# ML estimates (not simulated directly)

With ML-r2SCAN+rVV10 with HSE06 band edges, we obtain for sulfur-site arsenic (AsS) in Bi₂TeS₂ (R3m) (remark: further charges may be stable) a transition level above valence band (+1/0) of 0.34 eV.
Calculations on amorphous SiScOxNy (Si:Sc = 93:7, O:N = 77:23) with ML-DFT (r2SCAN) (remark: a learned potential made the glass) yield a formation energy of -2.45 eV/atom.
Calculations on yttrium-site oxygen (OY) in YSc₂N₃ (P3̄m1) with ML-r2SCAN with HSE06 band edges (remark: further charges may be stable) yield a transition level above valence band (0/-1) of 0.52 eV.
Calculations on a CuAl₂(211) [I4/mcm] contact on NdNbO₄(221̄) [C2/c] with ML-r2SCAN+rVV10 with HSE06 band edges (remark: this method failed a lab check; 4f levels left out) yield an electron barrier of 0.75 eV.
Calculations on amorphous Sn41Te32S27 with ML-r2SCAN with HSE06's shift (remark: a learned potential made the glass; this method failed a lab check) yield an estimated Tauc gap of 0.62 eV.
Calculations on LiTiO(AsO4) (Pna21) with ML-DFT (r2SCAN) yield an estimated band gap of 3.77 eV.
Calculations on amorphous As₂₂Se₃₇Ta₂₄Te₁₇ with ML-r2SCAN with HSE06's shift (remark: a learned potential made the glass; this method failed a lab check) yield an estimated Tauc gap of 1.44 eV.
Calculations on nitrogen-site carbon (CN) in chalcopyrite Ga₀.₅Al₀.₅N with ML-r2SCAN with HSE06 band edges (remark: further charges may be stable) yield a transition level above valence band (0/-1) of 1.60 eV.
With ML-DFT (r2SCAN), we obtain for Rb₂BaGa₂C₄ (I4/mcm) a shear modulus of 21.9 GPa.
With ML-DFT (r2SCAN), we obtain for a neutral vacant strontium site (VSr) in Sr₃Al₂Sn₂ (Immm) (in the strontium-rich limit) a defect formation energy of 2.41 eV.
With ML-r2SCAN+U+rVV10, we obtain for Sb₃Mn₄O₁₂(NO₃) (P312) a mean electron mass of 3.2 electron masses.
With ML-r2SCAN+rVV10, we obtain for Ag(110)/ML Bi₂Se₃ a unrelaxed work of separation of 0.84 J/m².